Estimated by a model fitted to DFT

Task: estimate the ML-estimated r²SCAN+rVV10 result for a CaF2-type NiSi2 (110)/rhombohedral perovskite PrAlO3 (10-14) junction (remark: this method failed a lab check: work of separation).
Answer: work of separation 1.24 J/m2

Q: What does ML-estimated r²SCAN+rVV10 give for a cubic LaNi2 (111)/trigonal SrSb2O6 (11-20) junction (remark: this method failed a lab check: work of separation)?
A: The work of separation is 3.04 J/m2.

Task: estimate the ML-estimated r²SCAN+rVV10 result for I41md NbAs(101) on Cmcm ZrTe5(021).
Answer: work of separation 1.53 J/m2

Q: What does ML-estimated r²SCAN+rVV10 give for a cubic YIr2 (100)/MAX-phase Ti2GaN (0001) junction?
A: The work of separation is 4.92 J/m2.

Q: What does ML-estimated r²SCAN+rVV10 give for a bcc Cr (110)/monoclinic ZnV2O6 (001) junction (remark: this method failed a lab check: work of separation)?
A: The work of separation is 3.17 J/m2.

Q: What does ML-estimated r²SCAN+rVV10 give for Pm-3m YPt3(100) on P6/mmm VB2(10-12)?
A: The work of separation is 4.89 J/m2.

Task: estimate the ML-estimated r²SCAN+rVV10 result for a NiAs-type RhTe (10-10)/cubic NaBr (100) junction (remark: this method failed a lab check: work of separation).
Answer: work of separation 0.18 J/m2

Task: estimate the ML-estimated r²SCAN+rVV10 result for C2/m MgV2O6(001) on Pnma Ca2SiO4(110).
Answer: work of separation 1.06 J/m2

Q: What does ML-estimated r²SCAN+rVV10 give for Pnma SnS(100) on I4/mmm Dy2O2Te(103)?
A: The work of separation is 0.53 J/m2.

Task: estimate the ML-estimated r²SCAN+rVV10 result for a hexagonal Re (10-10)/orthorhombic ZrPtGe (001) junction.
Answer: work of separation 3.77 J/m2

Task: estimate the ML-estimated r²SCAN+rVV10 result for a cubic BP (110)/orthorhombic CaSnO3 (100) junction.
Answer: work of separation 2.38 J/m2

Q: What does ML-estimated r²SCAN+rVV10 give for a tetragonal NbAs (001)/tetragonal Ca4Sb2O (001) junction (remark: this method failed a lab check: work of separation)?
A: The work of separation is 2.03 J/m2.

Q: What does ML-estimated r²SCAN+rVV10 give for a tetragonal CuAl2 (101)/trigonal Ta2C (01-11) junction?
A: The work of separation is 3.09 J/m2.

Q: What does ML-estimated r²SCAN+rVV10 give for a cubic NbN (100)/cubic CsBr (100) junction (remark: this method failed a lab check: work of separation)?
A: The work of separation is 0.49 J/m2.

Task: estimate the ML-estimated r²SCAN+rVV10 result for a cubic Mo3Ge (100)/orthorhombic Ca2Si (001) junction (remark: this method failed a lab check: work of separation).
Answer: work of separation 2.27 J/m2

Task: estimate the ML-estimated r²SCAN+rVV10 result for a fcc Cu (111)/orthorhombic Ag3Sn (100) junction.
Answer: work of separation 2.35 J/m2

Task: estimate the ML-estimated r²SCAN+rVV10 result for a rhombohedral RbSmS2 (0001)/trigonal SnS2 (0001) junction.
Answer: work of separation 0.3 J/m2

Q: What does ML-estimated r²SCAN+rVV10 give for Im-3m Mo(100) on R32 Ni3Se2(11-20)?
A: The work of separation is 4.41 J/m2.

Task: estimate the ML-estimated r²SCAN+rVV10 result for a tetragonal Ba3In2O6 (001)/cubic CdTe (100) junction.
Answer: work of separation 0.54 J/m2

Task: estimate the ML-estimated r²SCAN+rVV10 result for a palmierite-type Ba3V2O8 (0001)/hexagonal MoS2 (0001) junction.
Answer: work of separation 0.3 J/m2

Task: estimate the ML-estimated r²SCAN+rVV10 result for P63/mmc RhTe(10-10) on Pm-3n V3Si(110).
Answer: work of separation 3.76 J/m2

Task: estimate the ML-estimated r²SCAN+rVV10 result for P-3m1 AgScSe2(10-10) on P-1 HfZrO4(101) [baddeleyite (-101)].
Answer: work of separation 1.43 J/m2

Q: What does ML-estimated r²SCAN+rVV10 give for Fm-3m PbS(100) on P213 FeSi(100)?
A: The work of separation is 1.91 J/m2.

Q: What does ML-estimated r²SCAN+rVV10 give for Rh (111) in contact with NiSi (011) (MnP type) (remark: this method has passed no lab check, and failed one on pairs that react)?
A: The work of separation is 4.38 J/m2.